Machine-learning estimates, not calculations

According to ML-HSE06, a complex of Hf substituting for Si and Na on the Si site in α-quartz SiO2 has a complex binding energy, Hf_Si(0) + Na_Si(-3) → Hf_Si–Na_Si(-3) of 0.24 eV.
According to ML-HSE06, the Ba_Mo-In_Mo complex in 2H-MoS2 (remark: shallow levels aren't counted) has a (-1/-2) level measured from the valence band maximum of 0.73 eV.
At the ML-HSE06 level, substitutional Sb on the In site adjacent to Te at a site normally held by As in CuAu-I ordered InGaAs2 (an ordered alloy) (remark: shallow levels aren't counted) shows a E(+3/+1) − E_VBM of 0.38 eV.
According to surrogate HSE06, a complex of lithium at a zinc site and sodium substituting for gallium in InGaZnO4 in P2/m (an ordered alloy) has a E_B (neutral) of 0.75 eV.
At the ML-predicted HSE06 level, a complex of an interstitial K atom and substitutional P on the O site at nearest-neighbour separation in β-Ga2O3 shows a complex binding energy for total charge +5 of -1.08 eV.
At the ML-estimated HSE06 level, the nearest-neighbour pair of Al substituting for Si and a single In atom replacing C in 3C-SiC shows a fixed-charge binding energy for Al_Si(-1) + In_C(+1) → Al_Si–In_C(0) of 1.1 eV.
At the ML-estimated HSE06 level, substitutional Cl on the N sublattice next to an extra, interstitial Li atom in wurtzite AlN shows a binding energy for E_F pinned at mid-gap of -0.99 eV.
At the ML-estimated r2SCAN level, the +3 state of the interstitial Br atom in YOF in R-3m (rhombohedral) shows a kinetic barrier to long-range diffusion of 1.82 eV.
According to ML-HSE06, the C_S-S_i complex in zinc-blende ZnS has a binding energy of the pair in charge state +2 of 2.38 eV.
According to surrogate HSE06, Sr at a site normally held by C adjacent to one H atom in an interstitial position in C in Fd-3m (remark: shallow levels aren't counted) has a depth of the 0/-1 level below the CBM of 3.03 eV.
At the surrogate HSE06 level, an interstitial C atom in the first coordination shell of substitutional In on the Ga site in wurtzite GaN shows an energy gain upon In_Ga(0) + C_i(-1) → In_Ga–C_i(-1) of 0.07 eV.
At the surrogate HSE06 level, F replacing an O atom paired with Zn substituting for Ti in tetragonal SrTiO3 (remark: shallow levels aren't counted) shows a thermodynamic +1/-1 level above the valence band of 0.74 eV.
At the estimated r2SCAN level, Y on Pt moving with a neighbouring V_Pt in Pt (fcc) shows a migration energy of 1.57 eV.
According to ML-HSE06, substitutional B on the Be sublattice paired with Ta on the Be site in wurtzite BeO has a charge-conserving binding energy for B_Be(-1) + Ta_Be(-2) → B_Be–Ta_Be(-3) of 2.32 eV.
According to estimated r2SCAN, mobile interstitial Ge carrying total charge +2 in bixbyite Y2O3 has a long-range migration barrier of 1.52 eV.
At the ML-estimated HSE06 level, a vacant Hf site as a nearest neighbour of the N-on-O substitution in HfZrO4 in Pc (an ordered alloy) (remark: shallow levels aren't counted) shows a ε(+1/0) referenced to the valence band edge of 2.29 eV.
According to estimated HSE06, Sc on Hf's site next to interstitial Ni in hafnon, HfSiO4 has a binding energy associated with Sc_Hf(-1) + Ni_i(-2) → Sc_Hf–Ni_i(-3) of -0.53 eV.
According to ML-estimated HSE06, Li in place of one Sn atom paired with a C interstitial in alpha-SnO in P4/nmm has a binding energy with the Fermi level at mid-gap of 1.4 eV.
At the ML-estimated r2SCAN level, migration of interstitial Te in SnO2 in P42/mnm (rutile, charge +2) shows a kinetic barrier to long-range diffusion of 1.04 eV.
At the ML-predicted HSE06 level, the Ca_Al-Zn_Al complex in alpha-Al2O3 in R-3c (remark: shallow levels aren't counted) shows a transition level above valence band (+1/0) of 0.67 eV.
At the ML-HSE06 level, the F_O-Sn_Mg complex in rock-salt MgO (remark: shallow levels aren't counted) shows a transition level for +3/+1 relative to the VBM of 3.69 eV.
At the ML-HSE06 level, C on N's site next to P on N's site in β-Si3N4 shows a binding energy (positive if they attract) (between neutral defects) of 0.4 eV.
According to ML-HSE06, a single Sc atom replacing Zn paired with a vacancy left by a missing O atom at nearest-neighbour distance in wurtzite ZnO in P63mc (remark: shallow levels aren't counted) has a ε(+3/+1) referenced to the valence band edge of 1.19 eV.
According to estimated HSE06, interstitial Co diffusion in SiGe in F-43m (ordered zinc-blende, charge +2) has an activation energy for migration of 0.69 eV.